{"compound": "junction between InxGa1−xAs (x = 0.1875) and Al0.5Ga0.5As0.9375P0.0625 on a (001) GaP substrate", "method": "ML-HSE06 with spin–orbit coupling", "remark": "this method failed a lab check", "Ec(second layer) - Ec(first layer) [eV]": 0.1}